Machine-learning estimates, not calculations

{"compound": "Pm-3m UO3(100) on F-43m InAs(110)", "method": "estimated r2SCAN+rVV10", "work per unit area to separate the interface into two free surfaces [J/m²]": 0.6}
{"compound": "LiZn(111) (Fd-3m)/PbO(100) (Pbcm) stack", "method": "estimated r2SCAN+rVV10", "remark": "this method failed a lab check: work of separation", "work per unit area to separate the interface into two free surfaces [J/m²]": 0.52}
{"compound": "F-43m ZnS(100) on Pa-3 SrN2O6(100)", "method": "estimated r2SCAN+rVV10", "work per unit area to separate the interface into two free surfaces [J/m²]": 0.32}
{"compound": "Al(111) on OsB2(210) (ruthenium diboride structure)", "method": "estimated r2SCAN+rVV10", "remark": "this method has passed no lab check, and failed one on pairs that react", "reversible work per unit area to separate the interface into two free surfaces [J/m²]": 2.62}
{"compound": "Rb2O(111) (Fm-3m)/FeP2(010) (Pnnm) stack", "method": "estimated r2SCAN+rVV10", "work per unit area to separate the interface into two free surfaces [J/m²]": 0.53}
{"compound": "Fe3O4(100) (Fd-3m)/Co2MnGe(100) (Fm-3m) stack", "method": "estimated r2SCAN+rVV10", "work per unit area to separate the interface into two free surfaces [J/m²]": 3.08}
{"compound": "YSi2(11-20) (P6/mmm)/Tc(0001) (P6_3/mmc) stack", "method": "estimated r2SCAN+rVV10", "work per unit area to separate the interface into two free surfaces [J/m²]": 3.63}
{"compound": "PaAs(100) (Fm-3m)/ZnGa2O4(100) (Fd-3m) stack", "method": "estimated r2SCAN+rVV10", "remark": "this method failed a lab check: work of separation", "work per unit area to separate the interface into two free surfaces [J/m²]": 3.32}
{"compound": "P63mc InN(11-20) on P63/mmc InGaO3(11-20)", "method": "estimated r2SCAN+rVV10", "work per unit area to separate the interface into two free surfaces [J/m²]": 2.71}
{"compound": "Ti2O(0001) (P-3m1)/TaRu(101) (P4/mmm) stack", "method": "estimated r2SCAN+rVV10", "work per unit area to separate the interface into two free surfaces [J/m²]": 4.8}
{"compound": "La10Si8O3(10-10) (P6/mmm)/MgF2(101) (P4_2/mnm) stack", "method": "estimated r2SCAN+rVV10", "remark": "this method failed a lab check: work of separation", "work per unit area to separate the interface into two free surfaces [J/m²]": 0.93}
{"compound": "MoO2(100) (P4_2/mnm)/Al2Ge2O7(11-1) (C2/c) stack", "method": "estimated r2SCAN+rVV10", "remark": "this method failed a lab check: work of separation", "work per unit area to separate the interface into two free surfaces [J/m²]": 0.6}
{"compound": "Re(0001) deposited on TaC(110)", "method": "estimated r2SCAN+rVV10", "remark": "this method has passed no lab check, and failed one on pairs that react", "reversible work per unit area to separate the interface into two free surfaces [J/m²]": 5.58}
{"compound": "Tl(0001) (P6_3/mmc)/Gd2BiO2(101) (I4/mmm) stack", "method": "estimated r2SCAN+rVV10", "work per unit area to separate the interface into two free surfaces [J/m²]": 0.72}
{"compound": "W2C(111) (Pbcn)/PtIn2(110) (Fm-3m) stack", "method": "estimated r2SCAN+rVV10", "work per unit area to separate the interface into two free surfaces [J/m²]": 2.89}
{"compound": "TiAlN2(001) (P4/mmm) [rock salt (100)]/Ta2C(10-10) (P-3m1) stack", "method": "estimated r2SCAN+rVV10", "work per unit area to separate the interface into two free surfaces [J/m²]": 3.27}